Rough figures, taken from calculations and perturbed at random.

We report the approximate r2SCAN top of the highest hop in which the guest moves for Ga migration by the vacancy mechanism in SnO2 (P42/mnm, rutile, on Sn's site, paired with a vacancy of Sn, charge -5) (remark: r2SCAN's barrier changed by -0.32 eV from the smaller supercell to the larger, so it may not be converged in the cell's size; The guest and the vacancy have formal charges of one sign, so they may repel, and be kept together only by the definition) as about 2.25 eV.
If you need the hole barrier for a Rh2Si/ZnSe(001) Schottky junction (remark: this method failed a lab check: a barrier's change between two contacts on one III–V crystal; this method failed a lab check: a barrier's change between two nitrides or other such compounds on Si or Ge), approximate r2SCAN with HSE06 band edges gives 1.4 eV.
Applied to Co_i diffusion in β-gallium(III) oxide (+1 charge state, unpaired electrons: 2), approximate r2SCAN gives the upper bound on the migration barrier (within the (0 0 1) plane) as 1.4 eV.
If approximate HSE06 with spin–orbit coupling is used for InAs0.625Sb0.375/In0.6875Al0.3125As0.375Sb0.625 on InAs0.625Sb0.375(001) (remark: a layer has next to no gap), the resulting electron barrier from the first layer into the second is 0.71 eV.
For F on O's site next to Na on Zn's site in wurtzite ZnO (P63mc), approximate r2SCAN gives the lowest energy found relative to the nearest pair (charge 0, 3.23 Å apart) as 0.55 eV.
The approximate HSE06 data give the segregation energy (from the interior of Si) for the Ge/Si(001) heterostructure with an interfacial Ge or Si atom replaced by P (at a coverage of 1.69 × 10¹⁴ atoms cm⁻²) as 0.01 eV.
Within the approximate HSE06 approximation, the metastable transition level below conduction band (+2/+1) for Ga-site Zn paired with a vacant P site in zinc blende gallium phosphide (F-43m) takes the value about 2.28 eV.
[approximate HSE06] The migration barrier (along [0 0 1]) for Fe_i diffusion in polar orthorhombic hafnia (neutral, unpaired electrons: 2) is 1.10 eV.
The approximate HSE06 with spin–orbit coupling result for the electron barrier from the first layer into the second of the AlSb/In0.5Al0.5As0.625Sb0.375 interface, strained to InAs (001) is about -0.55 eV.
Q: What is the approximate HSE06 segregation energy (from the interior of Ge) for substitutional P on the Ge site at the GaAs/Ge(110) interface (at a coverage of 1.46 × 10¹⁴ atoms cm⁻²)? A: -0.09 eV.
Estimated shift of the electron barrier for In for Si in the film (site 4, with 6 Ti and 2 Si as neighbours) at a contact of amorphous Ti0.50Si0.50 on Si, sample 15 (approximate r2SCAN (VASP, relaxed)): -0.2 eV.
With approximate HSE06 with spin–orbit coupling, the hole barrier from the first layer into the second for the ZnSe0.3125Te0.6875/InP interface, strained to InP (110) is 0.1 eV.
Checked the approximate HSE06 (VASP, unrelaxed) shift of the electron barrier for Ga for Si in plane 2 (site 3, with 2 Ge and 2 Si as neighbours) at a contact of amorphous Ti0.50(Si,Ge)0.50 on Si0.5Ge0.5, wide sample 6 and got about 0.1 eV.
For the hole barrier from the first layer into the second for the KTa0.5Nb0.5O3/BiAl0.5Y0.5O3 interface, strained to SrTiO3 (001), the approximate dielectric-dependent hybrid with spin–orbit coupling value is about -0.3 eV.
For Hf-site Al paired with O-site C in ordered Hf0.5Zr0.5O2 (Pc, ordered alloy structure), the metastable transition level above valence band (+1/0) at the approximate HSE06 level of theory is 3.54 eV.
For the valence offset (film less substrate) for TaRuSb(110) on a Si(110) substrate, the approximate r2SCAN+rVV10 with HSE06 band edges value is -0.21 eV.
